# Surrogate-model predictions (not simulated directly)

Calculations on 78MgO-22Al2O3 glass (mol%) with ML-r²SCAN+rVV10 (remark: a learned potential made the glass) yield a Young's modulus of 129 GPa.
With ML-r²SCAN+rVV10, we obtain for the Fm-3m PbS(100)/I4/mmm WSi2(001) interface, coincidence cell 2 (remark: this method failed a lab check) a separation work of 1.22 J/m^2.
With ML-r²SCAN+rVV10 with HSE06 band edges, we obtain for a P42/mnm TaO2(100) contact on Pca21 ZrO2(100) (remark: this method failed a lab check) an electron injection barrier of 1.07 eV.
Calculations on intermetallic TiCoCu (#62) with ML-r²SCAN yield a heat of formation of -0.15 eV/atom.